Estimates, from a fitted model

Columns: ML-estimated rigidity [gigapascals]; ML-estimated volume per atom [Å³ per atom]; ML-estimated room-temperature thermal conductivity [W/(m K)]; ML-estimated coefficient of linear thermal expansion [10⁻⁶/K]
Tl2PtS2, 14.2, 23.6, 1.37, 16.3
TbOF, 70, 13.45, 5.00, 12.6
Ba5Pd2S7, 24.3, 27.2, 1.17, 14.3
Na2In2CoCl8O25, 13.0, 14.60, 1.48, 32.2
Ba3Sb2, 15.2, 42.0, 0.95, 17.7
Cr2C, 136, 9.58, 10.1, 10.1
AgBr0.9Cl0.1 (Fm-3m), 8.6, 24.1, 0.59, 34.0
Sr3CaNi2Mo2O12, 66, 12.09, 2.17, 11.5
CCr2In (No. 194), 79, 12.61, 10.6, 11.9
PtTiV, 75, 14.98, 6.2, 9.6
Na2Nb2Co6O13, 55, 10.98, 2.70, 11.7
MoC, 238, 10.25, 130, 4.9
Co2O3 (No. 14), 115, 8.89, 16.0, 8.3
BeRu, 136, 10.66, 89, 8.4
Nd2YFe3O7, 58, 12.81, 2.08, 10.6
AlSiMo, 123, 14.27, 13.5, 8.8
CaFe(PtO3)2, 64, 11.42, 5.1, 8.3
Ce2Mn3Cu9Cl7, 23.9, 18.32, 1.48, 16.8
Ti6AlSiN4, 127, 11.58, 7.3, 9.6
Cu4Pt, 55, 12.46, 151, 14.0
KCoCl3 (Pm-3m), 11.8, 24.1, 1.33, 25.6
Fe3CoB6, 147, 7.73, 22.2, 10.3
Zr4NSn3 (No. 194), 63, 19.55, 12.9, 10.1
PrSc0.9La0.1O3, 86, 13.32, 2.83, 8.6